A fitted model's guesses.

compound; symmetry; functional; result
Ge7VN8; Fm-3m; ML-r2SCAN; plasma frequency 3.02 eV
Y3Mg3Ir2Cu; P-62m; ML-r2SCAN; plasma frequency 3.38 eV
Mn3Co2RhAu3; Amm2; ML-r2SCAN; plasma frequency 4.21 eV
SnAgMo14; Amm2; ML-r2SCAN; plasma frequency 4.22 eV
YSiAl; P-6m2; ML-r2SCAN; plasma frequency 2.82 eV
CaAgGe; Cm; ML-r2SCAN; plasma frequency 3.08 eV
YPd12B4; Im-3; ML-r²SCAN, from the Fermi surface; mean plasma frequency 3.31 eV
ZnAgAuAl; F-43m; ML-r2SCAN; plasma frequency 8.26 eV